Predictions of a model fitted to DFT for real and hypothetical materials (not simulated directly).

Q: What does ML-r2SCAN+rVV10 give for amorphous Sb16Ge11Si73 (remark: a learned potential made the glass)?
A: The ρ is 4.07 g/cm^3.

Task: estimate the ML-r2SCAN+rVV10 with HSE06 band edges result for Pmn21 Ag3AsS4(010) on Pmc21 InGaN2(010) [wurtzite (10-10)].
Answer: barrier height for holes going from Ag3AsS4 to InGaN2 0.38 eV

Q: What does ML-r2SCAN meta-GGA give for amorphous aluminum lutetium silicon oxide (Lu/(Al+Lu+Si) = 0.36, Si/(Al+Lu+Si) = 0.22) (remark: a learned potential made the glass)?
A: The estimated band gap Eg including band-tail states is 4.28 eV.

Q: What does ML-HSE06 with spin–orbit coupling give for AlAs0.3125P0.6875/Al0.375Ga0.625As on GaAs(001) (remark: this method failed a lab check)?
A: The barrier height for holes going from AlAs0.3125P0.6875 to Al0.375Ga0.625As is -0.59 eV.